BaCa5Te6 (C2/m)
functional: ML-HSE06
optical dielectric constant: 5.70

Y5Au4In (P4/mmm)
functional: ML-r2SCAN
predicted energy gap: 0.00 eV

Y2CuPt3Si4 (P-4m2)
functional: ML-r2SCAN
plasma frequency ω_p: 5.13 eV

CaSn3 on Si(111)
functional: ML-r2SCAN with HSE06 band edges
remark: this method failed a lab check
n-type Schottky barrier height: 0.48 eV

junction between KTa0.75Nb0.25O3 and LaAlO3 (substrate: SrTiO3(001))
functional: an ML model of a dielectric-dependent hybrid with spin–orbit coupling
remark: this method failed a lab check
valence band offset of KTa0.75Nb0.25O3 with respect to LaAlO3: -0.16 eV

K2YNb5O15 (Cmmm)
functional: ML-r2SCAN
direction-averaged phonon thermal conductivity of the isotopically pure crystal at 300 K from the Boltzmann transport equation with r2SCAN: 2.94 W/(m·K)

indium metal (In) (I4/mmm), Co at infinite dilution
functional: ML-r2SCAN
ΔH_sol (elemental solute reference): 1.48 eV

junction between In0.5625Al0.4375As and Al0.625Ga0.375As0.4375Sb0.5625 (substrate: InP(001))
functional: ML-HSE06 with spin–orbit coupling
remark: this method failed a lab check
valence band offset of In0.5625Al0.4375As with respect to Al0.625Ga0.375As0.4375Sb0.5625: -0.44 eV